These calculated values have been blurred a little, so none is exact.

Here the work of separation (WoS) for an InGaP₂ (100) [zincblende (110)]/Sr₂In₂O₅ (100) junction is given by approximate r2SCAN+rVV10 as 2.19 J m-2.
For the work of separation (WoS) for a LaSn₃ (110)/BAs (110) junction (remark: this method failed a lab check: work of separation), the approximate r2SCAN+rVV10 value is about 1.58 J m-2.
The work of separation (WoS) that approximate r2SCAN+rVV10 assigns to a TbHg (110)/V₂C (110) junction is about 3.6 J m-2.
Result for a RbN₃ (100)/Nb₂O₅ (001) junction, approximate r2SCAN+rVV10 level, work of separation (WoS): about 0.79 J m-2.
Applied to a triclinic HfZrO₄ (001) [baddeleyite (001)]/SrSb₂O₆ (101̄2) junction, approximate r2SCAN+rVV10 gives the work of separation (WoS) as 1.5 J m-2.
Estimated work of separation (WoS) for a TlCl (110)/YF₃ (010) junction (approximate r2SCAN+rVV10): about 0.0 J m-2.
The approximate r2SCAN+rVV10 value of the work of separation (WoS) for an Au (100)/HfN (100) junction is about 2.4 J m-2.
The approximate r2SCAN+rVV10 data give the work of separation (WoS) for a Hf₂Si (101)/SrMg₂Sb₂ (0001) junction (remark: this method failed a lab check: work of separation) as 1.71 J m-2.
System: P63/mmc NiSb(10-10) on F-43m AlSb(110) (remark: this method failed a lab check: work of separation); functional: approximate r2SCAN+rVV10; work of separation (WoS): 1.15 J m-2.
For a film of NiAl (110) on MnP-type NiSi (111), we find the approximate r2SCAN+rVV10 interfacial cleavage energy to be about 3.03 J m-2.
For a film of Ir (111) on N-terminated TaN (0001) (tungsten carbide type) (remark: this method failed its lab check), approximate r2SCAN+rVV10 gives the interfacial cleavage energy as about 2.3 J m-2.
Approximate r2SCAN+rVV10 predicts the work of separation (WoS) for a PdSe (001)/Cu₂ZnGeSe₄ (001) junction to be 1.10 J m-2.
Within the approximate r2SCAN+rVV10 approximation, the work of separation (WoS) for a RbDyS₂ (101̄4)/ferroelectric orthorhombic HfO₂ (110) junction takes the value 0.87 J m-2.
If you need the work of separation (WoS) for Fm-3m TiC(100) on Pnma NdGaO3(001) (remark: this method failed a lab check: work of separation), approximate r2SCAN+rVV10 gives about 1.8 J m-2.
The work of separation (WoS) that approximate r2SCAN+rVV10 assigns to P2/c Lu2WO6(100) on Pa-3 FeS2(100) is 0.70 J m-2.
The approximate r2SCAN+rVV10 number for the work of separation (WoS) of a TiAl₃ (001)/Ir₃Ge₇ (100) junction is about 2.72 J m-2.
